Surrogate-model predictions

Compound	Theory	Separation work [J m⁻²]
PdSe(100)/trigonal La2O3(0001) junction	ML-estimated r²SCAN+rVV10	0.83
ThS2(001)/Ca2PI(0001) junction	ML-estimated r²SCAN+rVV10	0.49